Machine-learning estimates, not calculations

{"compound": "InSb(100) covered by AuSn(101̄1)", "method": "ML-predicted r2SCAN+rVV10", "remark": "this method failed a lab check: work of separation", "work of interfacial separation [J m-2]": 1.17}
{"compound": "Bi(0001) on B-ended MgB2(0001) (aluminium diboride structure)", "method": "ML-predicted r2SCAN+rVV10", "remark": "this method has passed no lab check, and failed one on pairs that react", "work of separation (WoS) [J m-2]": 1.38}
{"compound": "BiF₃(101) covered by ZrSi(001)", "method": "ML-predicted r2SCAN+rVV10", "remark": "this method failed a lab check: work of separation", "work of interfacial separation [J m-2]": 1.75}
{"compound": "SrSe(100) covered by RuSb₂(110)", "method": "ML-predicted r2SCAN+rVV10", "work of interfacial separation [J m-2]": 0.38}
{"compound": "Ni(100) covered by ScPt(111)", "method": "ML-predicted r2SCAN+rVV10", "work of interfacial separation [J m-2]": 3.74}
{"compound": "Sn(100)/NaCl(110)", "method": "ML-predicted r2SCAN+rVV10", "remark": "this method failed a lab check: a work of adhesion's change between two substrates", "work of separation (WoS) [J m-2]": 0.3}
{"compound": "TaSb₂(101̄) covered by Ru₇B₃(101̄0)", "method": "ML-predicted r2SCAN+rVV10", "work of interfacial separation [J m-2]": 2.7}
{"compound": "CuGaO₂(011̄2) covered by Ga₂Te₅(121)", "method": "ML-predicted r2SCAN+rVV10", "work of interfacial separation [J m-2]": 0.57}
{"compound": "Cu₃NbS₄(110) covered by NiSi₂(110)", "method": "ML-predicted r2SCAN+rVV10", "remark": "this method failed a lab check: work of separation", "work of interfacial separation [J m-2]": 1.05}
{"compound": "TaSb₂(101̄) covered by NbPd₃(101)", "method": "ML-predicted r2SCAN+rVV10", "work of interfacial separation [J m-2]": 2.73}
{"compound": "Nb₂B₃(010) covered by Nb₂GaC(101̄0)", "method": "ML-predicted r2SCAN+rVV10", "work of interfacial separation [J m-2]": 3.93}
{"compound": "HoN(100) covered by TiSi₂(021) [Cmcm]", "method": "ML-predicted r2SCAN+rVV10", "remark": "this method failed a lab check: work of separation", "work of interfacial separation [J m-2]": 1.76}
{"compound": "Si(110) covered by Nb₃B₄(001)", "method": "ML-predicted r2SCAN+rVV10", "remark": "this method failed a lab check: work of separation", "work of interfacial separation [J m-2]": 3.88}
{"compound": "YZn(110) covered by SrPd₅(101̄0)", "method": "ML-predicted r2SCAN+rVV10", "work of interfacial separation [J m-2]": 4.13}
{"compound": "Pm-3m HoMg(100) on C2/c CaAl4O7(11-1)", "method": "ML-predicted r2SCAN+rVV10", "remark": "this method failed a lab check: work of separation", "work of interfacial separation [J m-2]": 2.81}
{"compound": "Na₃Sb(0001) covered by Ni₂Ge(001)", "method": "ML-predicted r2SCAN+rVV10", "remark": "this method failed a lab check: work of separation", "work of interfacial separation [J m-2]": 1.3}
{"compound": "PdGa(110) covered by LaRu₂(111)", "method": "ML-predicted r2SCAN+rVV10", "work of interfacial separation [J m-2]": 3}
{"compound": "Fm-3m NiO(100) on C2/c MgGeO3(110)", "method": "ML-predicted r2SCAN+rVV10", "work of interfacial separation [J m-2]": 1.01}
{"compound": "I4/mmm Ba2ZrO4(001) on Pm-3m Mg3NF3(100)", "method": "ML-predicted r2SCAN+rVV10", "work of interfacial separation [J m-2]": 2.09}
{"compound": "PbF₂(111) covered by MgCu₂(111)", "method": "ML-predicted r2SCAN+rVV10", "remark": "this method failed a lab check: work of separation", "work of interfacial separation [J m-2]": 1.03}
{"compound": "P4132 Ta3Al2C(110) on R-3 Mo3Te4(01-12)", "method": "ML-predicted r2SCAN+rVV10", "work of interfacial separation [J m-2]": 1.98}
{"compound": "Imm2 Cu2GeTe3(010) on P63/mmc NbSe2(0001)", "method": "ML-predicted r2SCAN+rVV10", "work of interfacial separation [J m-2]": 0.34}
{"compound": "Fe(110)/BeAl₂O₄(101)", "method": "ML-predicted r2SCAN+rVV10", "remark": "this method failed a lab check: a work of adhesion's change between two substrates", "work of separation (WoS) [J m-2]": 1.5}
{"compound": "KInTe₂(110) covered by Zr₅Te₆(112̄0)", "method": "ML-predicted r2SCAN+rVV10", "remark": "this method failed a lab check: work of separation", "work of interfacial separation [J m-2]": 1.04}